ML-r2SCAN+U predicts that Pr$_{2}$Ti$_{2}$O$_{7}$ (praseodymium titanate) [P2$_{1}$] (remark: without LO-TO splitting) has a highest phonon wavenumber at q = 0 (without LO–TO splitting) of 816 1/cm.